compound, symmetry, system, theory, remark, result
Ba₈Mn₈O₂₁, C2, -, ML-r2SCAN meta-GGA, -, mean electron effective mass 9 electron masses
AlF₁₄Li₃Mg₃Ra, R3̄m, at T = 300 K, ML-r2SCAN meta-GGA, -, isotopically pure lattice thermal conductivity 2.8 W/(m K)
O₅SbV, Cc, -, ML-r2SCAN meta-GGA, -, formation energy -1.9 eV per atom
Fe₂NbZn₃ (0001), P3̄m1, -, ML-r²SCAN+rVV10, -, work function 4.5 eV
Zr2Pt, Pnnm, "neutral Zr vacancy, Zr-rich", ML-r2SCAN meta-GGA, -, formation energy 2.8 eV
Ag2ZrF6, P-62m, "interstitial Ag, in the growth that favours it most", ML-r²SCAN with HSE06 band edges, further charges may be stable, formation energy with Fermi level in mid gap 2.2 eV
amorphous Si51Al33Ta16 oxide, -, -, an ML model of a learned potential, -, density 3.2 g/cm³
amorphous silicon gallium oxide (Ga/(Si+Ga) = 0.18), -, -, ML-r²SCAN+rVV10, a learned potential made the glass, density 2.5 g/cm³
Gd₃O₆Sc, R3̄, -, ML-r²SCAN and HSE06, -, static dielectric constant 14
Cu₂Dy₂Mo₄O₂₁Ta₂, P1̄, -, ML-r2SCAN meta-GGA, -, hole mass 9 m_e
MoRu, P3̄m1, -, ML-r2SCAN meta-GGA, -, shear modulus 109 GPa
interface between amorphous Al₀.₅P₀.₅O₁.₄₅N₀.₃₆ and Ge, -, -, ML-r²SCAN with hybrid band edges, a learned potential made the glass; this method failed a lab check, electron barrier 3.9 eV
"AlAsP (P content 93.75%)/AlAsSb (Sb content 25%) heterojunction, strained to GaAs (001)", -, -, ML-HSE06 + spin-orbit coupling, this method failed a lab check, hole barrier from the first layer into the second -0.8 eV
BaGdO2, R-3m, (0001) surface, ML-r2SCAN meta-GGA, -, work function 2.8 eV
CdMg₃NiRa₂S₇, R3̄m, -, ML-r2SCAN meta-GGA, -, shear modulus 35 GPa
Y3Ni4B4C3, I4/mmm, "neutral B vacancy, B-rich", ML-r2SCAN meta-GGA, -, formation energy 2.5 eV